# ML estimates for real and hypothetical materials (not calculations)

Formula & Symmetry & Functional & Remark & Highest phonon wavenumber at q = 0 (without LO–TO splitting) [cm^-1] \\
\hline
Ni$_{3}$Mn$_{4}$Be$_{3}$O$_{12}$Se & P$\bar{4}$3n, cubic & ML-r²SCAN+U & without LO-TO splitting & 838 \\
Ag$_{3}$As & Fm$\bar{3}$m, cubic & ML-r2SCAN meta-GGA & without LO-TO splitting & 145 \\
Ca3Ti4MnHgO14 & P-1 & ML-r²SCANh & without LO-TO splitting & 808 \\
ThGeO4 & I41/amd & ML-r²SCAN+rVV10 & without LO-TO splitting & 835 \\
AcLuS$_{3}$ & Pnma, orthorhombic & ML-r²SCAN+rVV10 & without LO-TO splitting & 343 \\
SnCdAg$_{2}$Se$_{4}$ & Pmn2$_{1}$, orthorhombic & ML-r²SCAN+rVV10 & without LO-TO splitting & 233 \\
K$_{2}$Te$_{3}$O$_{7}$ & P$\bar{1}$, triclinic & ML-r2SCAN meta-GGA & without LO-TO splitting & 795 \\
Zr$_{2}$Ca$_{3}$O$_{7}$ & Cmc2$_{1}$, orthorhombic & ML-r²SCANh & without LO-TO splitting & 754 \\
Ga$_{4}$MgCaSi$_{2}$P$_{8}$ & C2/c, monoclinic & ML-r²SCAN+rVV10 & without LO-TO splitting & 490 \\
HgC$_{4}$N$_{2}$H$_{4}$Cl$_{2}$ & C2/m, monoclinic & ML-r²SCAN+rVV10 & without LO-TO splitting & 3247 \\
Cs$_{3}$B$_{6}$H$_{12}$Se$_{4}$Cl & P6$_{3}$mc, hexagonal & ML-r2SCAN meta-GGA & without LO-TO splitting & 2532 \\
C12H13N3O2S & P-1 & ML-r²SCAN+rVV10 & without LO-TO splitting & 3242 \\
IrFeF$_{6}$ & P$\bar{3}$1c, trigonal & ML-r²SCAN+U+rVV10 & without LO-TO splitting & 623 \\
ZnFe$_{2}$Se$_{4}$O$_{16}$ & P$\bar{1}$, triclinic & ML-r²SCAN+U & without LO-TO splitting & 971 \\
GeSb$_{2}$Se$_{4}$ & R3m, rhombohedral & ML-r²SCAN+rVV10 & without LO-TO splitting & 216 \\
AgY$_{4}$Na$_{3}$Se$_{6}$S$_{2}$ & P3m1, trigonal & ML-r2SCAN meta-GGA & without LO-TO splitting & 279 \\